Properties predicted by machine learning for materials that may not exist (not calculations).

Task: estimate the ML-HSE06 result for BaCrF5 (P212121).
Answer: refractive index 1.55

Q: What does ML-r²SCAN+U give for Fr3Sr2NpMo3O15 (Cmm2, No. 35)?
A: The estimated least direct gap is 1.9 eV.

Task: estimate the ML-optB86b-vdW result for Y3GaPo2Te8 (P-3m1, No. 164).
Answer: volume 35 Å³ per atom

Q: What does ML-HSE06+SOC give for InAs0.4375P0.5625/In0.5Al0.5As0.5P0.5 on In0.75Al0.25As(001)?
A: The estimated first layer's gap is 0.9 eV.

Task: estimate the ML-r²SCAN+rVV10 result for V2NbMoS8 (Pmm2, No. 25).
Answer: hydrostatic bulk modulus 38 GPa

Q: What does ML-r²SCAN with HSE06 band edges give for H at an interstitial site in Ag2CdZn3Ga2S8 (P1, No. 1) (in the growth that favours it most) (remark: further charges may be stable)?
A: The formation energy with Fermi level at valence band top (charge +1) is 0.1 eV.

Task: estimate the ML-r²SCAN+SOC result for Cs2GaF5 (P4/mmm, No. 123).
Answer: valence spin splitting coefficient α 0.000 eV Å

Q: What does ML-r²SCAN shifted to the HSE06 gap give for Co3InSnS2 (R-3m, No. 166)?
A: The refractive index at 589 nm (across c) is 3.2.

Q: What does ML-r²SCAN give for Mg3Au2Bi (P4/mmm)?
A: The lowest plasma frequency is 6.6 eV.

Task: estimate the ML-r²SCAN result for FeRh5Zn4 (P4/mmm, No. 123).
Answer: least unscreened plasma energy over polarisations 4.4 eV

Task: estimate the ML-r²SCAN+U result for Sr3CoBiO6 (C2/c, No. 15).
Answer: hydrostatic bulk modulus 93 GPa

Q: What does ML-r²SCAN give for MnFe2GaN4 (I-42m, No. 121)?
A: The Young's modulus is 163 GPa.